Estimates for ideal, clean interfaces

trigonal ZrTe₂ (0001)/cubic LuPd (111) interface
functional: ML-r2SCAN+rVV10
work of separation: 1.4 J m-2

cubic V₃Sb (111)/hexagonal Al₅C₃N (0001) interface
functional: ML-r2SCAN+rVV10
remark: this method failed a lab check: work of separation
work of separation: 2.6 J m-2

cubic LaZn (100)/oP₁₀-CrB₄ (101) interface
functional: ML-r2SCAN+rVV10
work of separation: 3.3 J m-2

I41/amd YSi2(001) on P63/mmc Tc(10-10)
functional: ML-r2SCAN+rVV10
work of separation: 4.2 J m-2

Nb-ended Nb₂AlC (0001)–Ca (001) interface
functional: ML-r2SCAN+rVV10
remark: this method has passed no lab check, and failed one on pairs that react
work of separation: 2.2 J m-2

orthorhombic Sr₂Sn (100)/orthorhombic AlGaN₂ (100) [wurtzite (11-20)] interface
functional: ML-r2SCAN+rVV10
work of separation: 1.2 J m-2

RuAl(110) on Ti-ended Ti5Si3(10−11) (Mn5Si3 structure)
functional: ML-r2SCAN+rVV10
remark: this method has passed no lab check, and failed one on pairs that react
work of separation: 4.1 J m-2

rhombohedral NaTlO₂ (10-14)/cubic CoAl₂O₄ (110) interface
functional: ML-r2SCAN+rVV10
work of separation: 1.1 J m-2

Cmcm TiSi2(010) on C2/m MgV2O6(10-1)
functional: ML-r2SCAN+rVV10
remark: this method failed a lab check: work of separation
work of separation: 2 J m-2

orthorhombic Zn₂SnO₄ (001) [spinel (100)]/orthorhombic Sr₂In₂O₅ (100) interface
functional: ML-r2SCAN+rVV10
work of separation: 2.6 J m-2

orthorhombic ZrSi (001)/rhombohedral RbLuO₂ (10-14) interface
functional: ML-r2SCAN+rVV10
remark: this method failed a lab check: work of separation
work of separation: 0.7 J m-2

cubic TiRu (100)/monoclinic HfZrO₄ (001) [ferroelectric hafnia (100)] interface
functional: ML-r2SCAN+rVV10
remark: this method failed a lab check: work of separation
work of separation: 2.6 J m-2